ML estimates for possibly hypothetical materials.

Calculations on Ba₂FeSbO₆ [Fm-3m, cubic] with ML-r2SCAN yield a static dielectric constant ε0 of 25.1.

Calculations on PrNbO₄ (praseodymium niobium oxide) [P2/c, monoclinic] with ML-r2SCANh yield a static dielectric constant ε0 of 16.7.

Calculations on NiWO₃ (nickel tungsten oxide) [Pnma, orthorhombic] with ML-r2SCAN+U and HSE06 yield a static dielectric constant ε0 of 19.6.

Calculations on BaBAsO₅ [P3₁21, trigonal] with ML-r2SCAN yield a static dielectric constant ε0 of 8.8.

With ML-r2SCAN, we obtain for Ca2NBr [R-3m] a static dielectric constant ε0 of 12.7.

With ML-r2SCAN, we obtain for Sb3NF6 [Pbcm] a static dielectric constant ε0 of 15.5.

With ML-r2SCAN and HSE06, we obtain for Na₂RuTeO₆ [R3, rhombohedral] a static dielectric constant ε0 of 9.4.

With ML-r2SCAN, we obtain for Cs₂InAlSe₄ (cesium indium aluminum selenide) [C2/c, monoclinic] a static dielectric constant ε0 of 9.4.